Estimates for ideal, clean interfaces

Crystal  Functional  Remark  Work of separation W_sep [J/m2]
Cmcm HfTe5(010) on C2/m Ni3Sn4(20-1)  ML-r²SCAN+rVV10  -  0.79
I4/mmm In(110) on P-4m2 AlInAs2(100) [zincblende (110)]  ML-r²SCAN+rVV10  this method failed a lab check: work of separation  0.85
Pm-3m BaZrO3(110) grown on Fd-3m C(110)  ML-r²SCAN+rVV10  -  1.94
Fm-3m LaBi(100) grown on C2/m Sc2Si2O7(010)  ML-r²SCAN+rVV10  this method failed a lab check: work of separation  0.84
F-43m AlSb(111)A grown on R-3c Fe2O3(0001)  ML-r²SCAN+rVV10  -  2.16
Pm-3m Ni3Si(100) grown on P21/c LaVO4(001)  ML-r²SCAN+rVV10  this method failed a lab check: work of separation  1.48
I4/mmm Na2HgO2(001) grown on Ia-3 In2O3(100)  ML-r²SCAN+rVV10  -  0.5
Fm-3m KBr(110) on Fd-3m Si(100)  ML-r²SCAN+rVV10  -  0.48
Pt(111) on B-ended Ta2B(001) (CuAl2 structure)  ML-r²SCAN+rVV10  this method has passed no lab check, and failed one on pairs that react  4.8
Fm-3m LaTe(100) grown on Fm-3m La(111)  ML-r²SCAN+rVV10  -  1.21
R-3m Bi2Se3(0001) grown on R-3m BaSiF6(11-20)  ML-r²SCAN+rVV10  -  0.18
Fddd TiGe2(010) grown on R-3 CaPtF6(01-12)  ML-r²SCAN+rVV10  this method failed a lab check: work of separation  1.56
Pnma ScAlO3(001) grown on Pna21 LiB3O5(100)  ML-r²SCAN+rVV10  -  2.15
YTaO4(−111) (M′-fergusonite structure) with a Pd(111) overlayer  ML-r²SCAN+rVV10  this method failed a lab check: a work of adhesion's change between two substrates  1.12
I-42d ZnSnP2(110) on I4/mcm AgAuF4(110)  ML-r²SCAN+rVV10  -  0.97
Al(001) on W-ended WC(0001) (tungsten carbide structure)  ML-r²SCAN+rVV10  this method has passed no lab check, and failed one on pairs that react  4.21
Fm-3m Rh(110) grown on R-3 TiNb3O6(10-11)  ML-r²SCAN+rVV10  this method failed a lab check: work of separation  1.8
F-43m BN(110) grown on Fm-3m LaN(100)  ML-r²SCAN+rVV10  -  1.61
Pm-3n V3Sb(110) grown on F-43m CdS(110)  ML-r²SCAN+rVV10  this method failed a lab check: work of separation  2.84
P-3m1 ZrTe2(0001) on Pm-3m CoAl(100)  ML-r²SCAN+rVV10  -  2.23
Pmmn Ag3Sn(001) grown on Pmn21 AgCu2PS4(110)  ML-r²SCAN+rVV10  this method failed a lab check: work of separation  0.64
Pm-3m CoGa(111) grown on F-43m ZnSe(111)A  ML-r²SCAN+rVV10  this method failed a lab check: work of separation  1.95
P4mm BaTiO3(100) grown on P21/c Ca3WO6(001)  ML-r²SCAN+rVV10  -  2.94
Fd-3m NdMg2(100) on Fm-3m HfN(100)  ML-r²SCAN+rVV10  -  1.9